Machine-learning estimates, not calculations

{"compound": "Y3Al5O12", "space_group": "Ia-3d", "system": "Sb migration by the interstitial mechanism, garnet, charge +3", "method": "estimated HSE", "migration barrier [eV]": 1.4}
{"compound": "zinc-blende AlAs", "space_group": "F-43m, #216", "system": "O–vacancy pair moving on the As sublattice, q=+2", "method": "ML-predicted r²SCAN", "migration barrier [eV]": 2.55}
{"compound": "GaN", "space_group": "P63mc", "system": "Nb migration by the interstitial mechanism, wurtzite, charge 0", "method": "surrogate HSE", "migration barrier [eV]": 1.58}
{"compound": "NiSi2", "space_group": "Fm-3m", "system": "F migration by the interstitial mechanism, fluorite-type", "method": "ML-predicted r²SCAN", "migration barrier [eV]": 0.64}
{"compound": "β-Ga2O3", "space_group": "C2/m, #12", "system": "Cr_i diffusion, q=+1", "method": "surrogate r²SCAN", "migration barrier [eV]": 0.33}
{"compound": "4H-SiC", "space_group": "P6_3mc, #186", "system": "Re–vacancy pair moving on the C sublattice, q=+1", "method": "estimated r²SCAN", "migration barrier [eV]": 5.11}
{"compound": "diamond-cubic C", "space_group": "Fd-3m, #227", "system": "Fe–vacancy pair moving on the C sublattice, q=0", "method": "ML-r²SCAN", "migration barrier [eV]": 7.97}
{"compound": "zinc-blende CdTe", "space_group": "F-43m, #216", "system": "Co_i diffusion, q=0", "method": "ML-estimated r²SCAN", "migration barrier [eV]": 0.39}
{"compound": "polar orthorhombic HfO2", "space_group": "Pca2_1, #29", "system": "Y_i diffusion, q=+3", "method": "surrogate r²SCAN", "migration barrier [eV]": 2.48}